At the ML-r2SCAN meta-GGA level, Sr2NiPdAs4 [Amm2] shows a Drude plasma energy ħΩ_p of 3.9 eV.
At the ML-r2SCAN meta-GGA level, hexagonal ordered Ba0.5Sr0.5Zn2 [P6/mmm] shows a Drude plasma energy ħΩ_p of 4.3 eV.
According to ML-r2SCAN meta-GGA, rhombohedral Zr3TiNb3N8 [R-3m] has a Drude plasma energy ħΩ_p of 5.4 eV.
According to ML-r2SCAN meta-GGA, monoclinic V3PdAu2 [C2/m] has a Drude plasma energy ħΩ_p of 2.8 eV.
At the ML-r2SCAN meta-GGA level, hexagonal BaRh2In [P63/mmc] shows a Drude plasma energy ħΩ_p of 3.6 eV.
At the ML-r2SCAN meta-GGA level, monoclinic WNb3Ga2 [C2/m] shows a Drude plasma energy ħΩ_p of 3.1 eV.
According to ML-r2SCAN meta-GGA, tetragonal La2Pd4CuAs3 [P-4m2] has a Drude plasma energy ħΩ_p of 3.4 eV.
According to ML-r2SCAN meta-GGA, trigonal Sr5Ti2Zn [P-3m1] has a Drude plasma energy ħΩ_p of 1.6 eV.
At the ML-r2SCAN meta-GGA level, Sc2Ti7AlV [P3m1] shows a Drude plasma energy ħΩ_p of 1.6 eV.
At the ML-r²SCAN+rVV10 level, hexagonal Nb3Si2Pt3Se6S2 [P-6m2] shows a Drude plasma energy ħΩ_p of 2.0 eV.
At the ML-r2SCAN meta-GGA level, orthorhombic Sc6Ni5Pt [Immm] shows a Drude plasma energy ħΩ_p of 5.8 eV.
At the ML-r2SCAN meta-GGA level, cubic Mg2IrIn [F-43m] shows a Drude plasma energy ħΩ_p of 6.5 eV.